At the ML-r2SCAN level, Li$_{5}$RhZn$_{2}$ [Pbam] shows a modulus of elasticity in shear of 16.9 GPa.
According to ML-HSE06, Fr5NaGaCuSb4 [P-1] has an estimated band-gap energy of 1.20 eV.
At the ML-HSE06 level, the (10-10) surface of K6CoSe4 [P63mc] (from the bulk band edges) shows an E$_{vac}$ − E$_{VBM}$ of 3.10 eV.
According to ML-r²SCAN and r²SCAN+rVV10, dipotassium tetraiodozincate [P2$_{1}$] has a static dielectric constant ε$_{0}$ of 6.41.